Estimates for ideal, clean interfaces

ML-estimated r2SCAN+rVV10 run on trigonal Ge2Sb2Te5(0001) with a cubic BaF2(111) overlayer finished: W_sep = 0.29 J/m²
ML-estimated r2SCAN+rVV10 run on rhombohedral MgAl2Se4(0001) with a cubic K2PdCl6(111) overlayer finished: W_sep = 0.25 J/m²
ML-estimated r2SCAN+rVV10 run on tetragonal Cu2S(101) with an orthorhombic KNbO3(010) overlayer finished: W_sep = 0.59 J/m²
ML-estimated r2SCAN+rVV10 run on orthorhombic KAuO2(010) with a hexagonal YCu5(0001) overlayer (remark: this method failed a lab check: work of separation) finished: W_sep = 0.34 J/m²